# Approximate values from a learned model for real and hypothetical materials

Calculations on TaAg3Te2Se2 (space group Cmm2, #35) with ML-r²SCAN yield an electronic permittivity of 5.9.